# Neural-network predictions for possibly hypothetical materials (not calculations)

| crystal | symmetry | functional | width of hyperbolic range [eV] |
|---|---|---|---|
| Pd1 S5 W1 | Cmcm | ML-r2SCAN+rVV10 | 0.051 |
| Al5 Ca1 Ir3 Y1 | Cmc21 | ML-r2SCAN | 0.000 |
| In2 Ni9 Sn1 | P4/mmm | ML-r2SCAN | 0.000 |
| C2 Cr1 Mn3 | R-3m | ML-r2SCAN | 0.000 |
| Au1 Ge2 La2 Si1 | Fmmm | ML-r2SCAN | 0.000 |
| Nb2 Si3 Te1 | Cmme | ML-r2SCAN | 0.000 |
| Au5 Pd6 Zn1 | Cmmm | ML-r2SCAN | 0.000 |
| In2 Mg1 N2 Zr3 | C2/m | ML-r2SCAN | 0.000 |